{"compound": "Y2La2Pd15 intermetallic", "space_group": "R-3m", "system": "Pd vacancy diffusion, path: the easiest", "method": "ML-r²SCAN on a learned potential's paths", "activation energy for migration [eV]": 1.06}
{"compound": "Hf4Zr5 intermetallic", "space_group": "I4/mmm", "method": "ML-r²SCAN", "ΔEf [eV/atom]": 0.08}
{"compound": "calcium aluminum nitride (Ca3AlN3)", "space_group": "P21/c", "system": "S_N defect, under the most favorable growth conditions for the defect", "method": "ML-r²SCAN with HSE06 band edges", "remark": "further charges may be stable", "defect formation energy at mid-gap [eV]": 1.83}
{"compound": "lanthanum ruthenium iodide (La4Ru2I)", "space_group": "R-3m", "method": "ML-r²SCAN+rVV10", "ΔEf [eV/atom]": -0.57}
{"compound": "Zn(0001) bonded to Si2N2O(010)", "method": "ML-r²SCAN+rVV10 with HSE06 band edges", "barrier height ΦBn [eV]": 4.06}
{"compound": "Cs2PSe3S", "space_group": "P21/c", "method": "ML-r²SCAN+rVV10", "bulk elastic modulus [GPa]": 14.0}
{"compound": "CuPd(110) bonded to TiB(210)", "method": "ML-r²SCAN+rVV10", "remark": "this method failed a lab check", "ideal work of separation [J m-2]": 4.03}
{"compound": "a-Al2O3 with an AuRe metal gate", "method": "ML-r²SCAN", "remark": "a learned potential made the glass; this method failed a lab check", "effective metal work function [eV]": 4.68}
{"compound": "Mn2Te5Y", "space_group": "Pbam", "system": "(010)-oriented surface", "method": "ML-r²SCAN", "specific surface energy [J m-2]": 0.25}
{"compound": "N2IrAs2", "space_group": "C2/m", "system": "(001)-oriented surface", "method": "ML-r²SCAN", "E_vac − EF [eV]": 4.81}
{"compound": "manganese bismuth sulfide (MnBi2S4)", "space_group": "Fd-3m", "method": "ML-r²SCAN", "effective mass of electrons [mₑ]": 0.47}
{"compound": "Na3HfNbZr3O12", "space_group": "Cc", "method": "ML-HSE", "estimated Eg [eV]": 4.79}
{"compound": "VZr12 intermetallic", "space_group": "I4/mmm", "method": "ML-r²SCAN", "remark": "without LO-TO splitting", "highest phonon wavenumber at q = 0 (without LO–TO splitting) [cm⁻¹]": 218}
{"compound": "Ag3CF7", "space_group": "Cm", "system": "(010) surface, from the bulk band edges", "method": "ML-r²SCAN", "ionisation energy [eV]": 6.67}
{"compound": "InGaN2(010) [wurtzite (10-10)]/BiFeO3(11-20)", "method": "ML-r²SCAN+rVV10", "remark": "this method failed a lab check", "ideal work of separation [J m-2]": 2.01}
{"compound": "zirconium titanium copper oxide (Zr7Ti2Cu23O33)", "space_group": "C2/c", "method": "ML-DD-r²SCANH with spin-orbit coupling", "estimated Eg [eV]": 1.29}
{"compound": "barium lead zirconium oxide (BaPbZr2O6)", "space_group": "Pmc21", "system": "at 300 kelvin", "method": "ML-r²SCAN", "isotopically pure lattice thermal conductivity [W m-1 K-1]": 1.61}
{"compound": "C4H12BN", "space_group": "P-1", "method": "ML-r²SCAN", "high-frequency relative permittivity": 2.36}
{"compound": "barium chromium sulfide (Ba5CrS5)", "space_group": "P31m", "method": "ML-r²SCAN", "bulk elastic modulus [GPa]": 38.0}
{"compound": "chromium iron molybdenum oxide (CrFeMoO7)", "space_group": "P-1", "method": "ML-r²SCAN+U", "hole mass [mₑ]": 18.2}
{"compound": "barium iridium silicide (BaIrSi)", "space_group": "Cmce", "method": "ML-r²SCAN", "ħω_p [eV]": 2.51}
{"compound": "La4AlIn3Sn6 intermetallic", "space_group": "P4/mmm", "method": "ML-HSE", "estimated Eg [eV]": 0.00}
{"compound": "AlxGa1−xN (x = 0.0625)/In0.3125Al0.25Ga0.4375P heterostructure, strained to GaAs (001)", "method": "ML-HSE06 + spin-orbit coupling", "remark": "this method failed a lab check", "Ec(In0.3125Al0.25Ga0.4375P) - Ec(Al0.0625Ga0.9375N) [eV]": 0.09}
{"compound": "barium tin phosphide (Ba4Sn2P5)", "space_group": "P2/m", "system": "(010)-oriented surface", "method": "ML-r²SCAN+rVV10", "specific surface energy [J m-2]": 0.62}
{"compound": "Bi2Se2S", "space_group": "R-3m", "method": "ML-HSE06 + spin-orbit coupling", "hole mass [mₑ]": 0.288}
{"compound": "ordered Sn0.5Ge0.5S2", "space_group": "P2/m", "method": "ML-r²SCAN+rVV10", "remark": "without LO-TO splitting", "highest phonon wavenumber at q = 0 (without LO–TO splitting) [cm⁻¹]": 367}
{"compound": "Pt(001) bonded to BaO(110)", "method": "ML-r²SCAN+rVV10 with HSE06 band edges", "barrier height ΦBn [eV]": 1.31}
{"compound": "Y4TeSe5", "space_group": "C2/m", "system": "(001) surface", "method": "ML-r²SCAN+rVV10", "ionisation energy [eV]": 6.03}
{"compound": "zinc tungsten oxide (Zn2WO4)", "space_group": "P4122", "method": "ML-PBEsol+U", "static dielectric constant ε0": 18.1}
{"compound": "copper osmium sulfide (CuOsS3)", "space_group": "R3c", "method": "ML-r²SCAN", "remark": "without LO-TO splitting", "highest phonon wavenumber at q = 0 (without LO–TO splitting) [cm⁻¹]": 425}
{"compound": "BaZrO3(100) deposited on FeSe2(001)", "method": "ML-r²SCAN+rVV10 with HSE06 band edges", "Ev(BaZrO3) - Ev(FeSe2) [eV]": -1.32}
{"compound": "NaBr(100) deposited on Cu2O(110)", "method": "ML-r²SCAN+rVV10 with HSE06 band edges", "Ev(NaBr) - Ev(Cu2O) [eV]": -2.52}